Properties predicted by machine learning for possibly hypothetical materials (not calculations)

[ML-HSE] amorphous Al41Si30Y29 oxide (remark: a learned potential made the glass): estimated E_g (with band tails) = 5.6 eV
[ML-r2SCAN with HSE06 band edges] Ag3In/AlN(0001) interface (remark: this method failed a lab check): Schottky barrier to the conduction band = 2.1 eV